Estimated by a model fitted to DFT

Within ML-r2SCAN+rVV10, SrHg(110)/LuN(100) (remark: this method failed a lab check: work of separation) is found to have a work of separation of 0.9 J m-2. Sr(111)/Ta-terminated Ta2N(0001) (ε-Fe2N structure) was studied in ML-r2SCAN+rVV10 (remark: this method has passed no lab check, and failed one on pairs that react), where its work of separation equals 2.3 J m-2. Ta5Si3(101)/B13C2(0001) was studied in ML-r2SCAN+rVV10, where its work of separation equals 4.38 J m-2. Within ML-r2SCAN+rVV10, Ti6Ge5(011)/TiSi(001) is found to have a work of separation of 2.96 J m-2. Within ML-r2SCAN+rVV10, R-3c LaCuO3(01-12) on Fd-3m La2Sn2O7(100) (remark: this method failed a lab check: work of separation) is found to have a work of separation of 1.52 J m-2. YGe(111)/NbB(010) was studied in ML-r2SCAN+rVV10, where its work of separation equals 3.12 J m-2. Ni2Ge(101)/Cr(111) was studied in ML-r2SCAN+rVV10, where its work of separation equals 4.27 J m-2. Within ML-r2SCAN+rVV10, BaNb7O9(001)/NdOCl(001) (remark: this method failed a lab check: work of separation) is found to have a work of separation of 0.89 J m-2. F-43m Li2AgSb(110) on Fd-3m MgAl2O4(110) was studied in ML-r2SCAN+rVV10, where its work of separation equals 1.16 J m-2. Within ML-r2SCAN+rVV10, Si2CN4(100)/Cu2HgSiTe4(110) is found to have a work of separation of 0.76 J m-2. Within ML-r2SCAN+rVV10, 4H SiC(11-20)/YNbO4(010) is found to have a work of separation of 2.62 J m-2. Pm-3m MgPd(111) on I4/mmm ZrH2(101) was studied in ML-r2SCAN+rVV10, where its work of separation equals 2.26 J m-2. LaPd3(111)/PbS(100) was studied in ML-r2SCAN+rVV10 (remark: this method failed a lab check: work of separation), where its work of separation equals 1.42 J m-2. In(110)/NaBr(100) was studied in ML-r2SCAN+rVV10 (remark: this method failed a lab check: work of separation), where its work of separation equals 0.25 J m-2. Within ML-r2SCAN+rVV10, PdCu3(110)/YMg(100) is found to have a work of separation of 3.54 J m-2. Within ML-r2SCAN+rVV10, WB2(0001)/β-Co(100) is found to have a work of separation of 5.95 J m-2. Within ML-r2SCAN+rVV10, cubic C(111)/Ba2TiSi2O8(100) is found to have a work of separation of 1.47 J m-2. Within ML-r2SCAN+rVV10, SrNbO3(100)/Ga(001) is found to have a work of separation of 1.69 J m-2. Sr2TiO4(001)/cubic CdSe(100) was studied in ML-r2SCAN+rVV10, where its work of separation equals 0.64 J m-2. Ir3Si4(100)/AlInP2(100) [zincblende (110)] was studied in ML-r2SCAN+rVV10 (remark: this method failed a lab check: work of separation), where its work of separation equals 1.85 J m-2. Within ML-r2SCAN+rVV10, I4/mmm TiAl3(112) on Fm-3m Cs2SnCl6(100) (remark: this method failed a lab check: work of separation) is found to have a work of separation of 0.3 J m-2. Within ML-r2SCAN+rVV10, Ni2Si(001)/CaAg(111) is found to have a work of separation of 2.53 J m-2. BaTe(100)/CaGeN2(001) was studied in ML-r2SCAN+rVV10, where its work of separation equals 0.72 J m-2. LuS(100)/Ta4AlC3(0001) was studied in ML-r2SCAN+rVV10, where its work of separation equals 2.31 J m-2.